A fitted model's guesses for known or invented materials:

formula & symmetry & system & functional & result \\
\hline
MnFe₂IrO₆ & Ibca & at 300 kelvin & ML-r2SCAN+U & lattice thermal conductivity κ_pure of isotopically pure material 7.7 W/(m·K) \\
LiGaSeS & Cc & at 300 kelvin & ML-r2SCAN & lattice thermal conductivity κ_pure of isotopically pure material 9.1 W/(m·K) \\
TaGeAsO6 & P312 & - & ML-r2SCAN & average lattice thermal conductivity κ_L at 300 K without isotope scattering (Boltzmann transport equation, r2SCAN) 5.2 W/(m·K) \\
NaCoO₂ & R-3m & at 300 kelvin & ML-r2SCAN+U & lattice thermal conductivity κ_pure of isotopically pure material 44 W/(m·K) \\
PbLu₂S₄ & Pnma & at 300 kelvin & ML-r2SCAN+rVV10 & lattice thermal conductivity κ_pure of isotopically pure material 0.91 W/(m·K) \\
Sr₃CrN₃ & Cmcm & at 300 kelvin & ML-r2SCAN & lattice thermal conductivity κ_pure of isotopically pure material 4.9 W/(m·K) \\
KRbSn2O3 & R-3m & at 300 K & ML-r2SCAN & lattice thermal conductivity κ_pure of isotopically pure material 1.88 W/(m·K) \\
Zn₅OSe₄ & I-4m2 & at 300 kelvin & ML-r2SCAN & lattice thermal conductivity κ_pure of isotopically pure material 7.7 W/(m·K) \\
Li₃TlIn₂O₆ & C2/m & temperature: 300 & ML-r2SCAN & average lattice thermal conductivity κ_L at 300 K without isotope scattering (Boltzmann transport equation, r2SCAN) 2.08 W/(m·K) \\
Ba₆Mg₃PoS₁₀ & R-3c & at 300 kelvin & ML-r2SCAN & lattice thermal conductivity κ_pure of isotopically pure material 1.17 W/(m·K) \\
CaPd(BO3)2 & R-3 & at 300 K & ML-r2SCAN & lattice thermal conductivity κ_pure of isotopically pure material 15.3 W/(m·K) \\
full-Heusler Ru₂ZrSn & - & at 300 kelvin & ML-r2SCAN & lattice thermal conductivity κ_pure of isotopically pure material 30.8 W/(m·K) \\
TlGd₃O₆ & P31m & - & ML-r2SCAN & average lattice thermal conductivity κ_L at 300 K without isotope scattering (Boltzmann transport equation, r2SCAN) 4.6 W/(m·K) \\
Sr₂Al₂SiO₇ & P2₁ & at 300 kelvin & ML-r2SCAN & lattice thermal conductivity κ_pure of isotopically pure material 4.2 W/(m·K) \\
Sr₄ScNbO₈ & Cmmm & at 300 kelvin & ML-r2SCAN & lattice thermal conductivity κ_pure of isotopically pure material 2.77 W/(m·K) \\
Cs2PbSi & I-42d & temperature: 300 & ML-r2SCAN & average lattice thermal conductivity κ_L at 300 K without isotope scattering (Boltzmann transport equation, r2SCAN) 0.247 W/(m·K) \\
Y₃GeN₄F & Pnma & at 300 kelvin & ML-r2SCAN & lattice thermal conductivity κ_pure of isotopically pure material 4.2 W/(m·K) \\
Cd₂TeSe & I-42d & - & ML-r2SCAN & average lattice thermal conductivity κ_L at 300 K without isotope scattering (Boltzmann transport equation, r2SCAN) 4.1 W/(m·K) \\
Ba₃Ge₂Si₂Se & I4cm & at 300 kelvin & ML-r2SCAN & lattice thermal conductivity κ_pure of isotopically pure material 0.69 W/(m·K) \\
RbHfCuAu₂S₅ & C2/m & at 300 kelvin & ML-r2SCAN+rVV10 & lattice thermal conductivity κ_pure of isotopically pure material 1.00 W/(m·K) \\
HoCrCo₅P₈O₃₂ & I4₁22 & temperature: 300 & ML-r2SCAN & average lattice thermal conductivity κ_L at 300 K without isotope scattering (Boltzmann transport equation, r2SCAN) 3.00 W/(m·K) \\
BaY₂Se₄ & Pnma & - & ML-r2SCAN & average lattice thermal conductivity κ_L at 300 K without isotope scattering (Boltzmann transport equation, r2SCAN) 2.46 W/(m·K) \\
MgHfN2 & P3m1 & - & ML-r2SCAN & average lattice thermal conductivity κ_L at 300 K without isotope scattering (Boltzmann transport equation, r2SCAN) 23.9 W/(m·K) \\
Al₃Zn₆P₂NO₆ & Ibca & temperature: 300 & ML-r2SCAN & average lattice thermal conductivity κ_L at 300 K without isotope scattering (Boltzmann transport equation, r2SCAN) 8.9 W/(m·K) \\